interface of β-Al₁.₂₅In₀.₅Ga₀.₂₅O₃ with β-Al₀.₂₅In₀.₂₅Ga₁.₅O₃, strained to β-Al₀.₅Ga₁.₅O₃ (001) by an ML model of a dielectric-dependent hybrid + SOC (remark: this method failed a lab check) → conduction band offset ΔE_c (positive if lower in the first layer) -0.40 eV
orthorhombic LiMg₂AlIn₃Au₄ [Pmm2, no. 25] by ML-r²SCAN → E_form -0.45 eV/atom
monoclinic MnCePa₂O₈ [P2/c, no. 13] by ML-r²SCAN → electron effective mass 17.4 m_0
orthorhombic CaCo₂GaN [Cmcm, no. 63] by ML-r²SCAN → E_form -0.42 eV/atom
glassy In₀.₃₆Se₀.₃₂S₀.₃₂ by ML-r²SCAN (remark: a learned potential made the glass) → static dielectric constant 16.4
glassy S₀.₈₂P₀.₁₅Si₀.₀₃ by ML-r2SCAN+D3 (remark: a learned potential made the glass) → form. energy -0.15 eV/atom
tetragonal YAlHgSb₂As₂ [I4/mcm, no. 140], (100)-oriented surface by ML-r2SCAN+rVV10 → vacuum work function 4.54 eV
PrSiP3 [Pna21] by ML-evGW0 (remark: 4f levels left out) → estimated bandgap energy 1.11 eV